Estimated by a model fitted to DFT

## C-type yttrium(III) oxide, P_O-Mo_Y
estimated HSE06 results
remark: shallow levels aren't counted
(8+/7+) charge transition level above the VBM: 0.98 eV

## monoclinic hafnium dioxide (space group P2_1/c), Na_i-La_Hf
estimated HSE06 results
remark: shallow levels aren't counted
(2+/+) charge transition level above the VBM: 0.2 eV

## 4H-silicon carbide, S_C-S_C
estimated HSE06 results
remark: shallow levels aren't counted
(+/0) charge transition level above the VBM: 2.82 eV

## HZO (space group Pc), Fe_Hf-F_O, ordered alloy structure
ML-HSE06 results
remark: shallow levels aren't counted
acceptor ionization energy (0/−): 3.05 eV